Estimates, from a fitted model

Columns: ML-estimated coefficient of thermal conductivity [W/(m K)]; ML-estimated bulk modulus [GPa]
AgSbBr2O | 0.385 24.5
Sc0.8Yb1.2Si2O7 | 4.39 157
I7AgGa2 | 0.470 12.0
TaAsO5 | 5.9 67
Ni0.06Al2Ru0.94 | 8.5 175
Yb0.8Sc1.2Si2O7 (C2/m) | 5.2 160
NdMg3Ru4N12 | 7.2 174
Zr0.49K0.51PdSb | 8.7 51
Nd2DyFeO6 | 2.90 162
Na2BaO2 | 3.49 58
RbZn3H8As3O15 | 1.48 41.9
KBiTe2 | 0.78 28.4
Bi0.9Na0.1FeO3 (R3c) | 3.26 114
HoRh3C | 3.98 205
ClBr | 1.24 7.5
Na2Mg8CrAs7 | 2.16 47.4
MgVSe2 | 3.44 71
CuBiSeCl2 | 0.82 41.2
As2CuF12 | 2.00 17.0
hafnium trichloride | 9.1 17.4
La2Fe4O9 (Pbam) | 3.90 134
Ag3Cl2 | 0.60 48.7
Ba3In2As4 | 1.09 39.3
K3In4As3Se12 | 0.68 18.5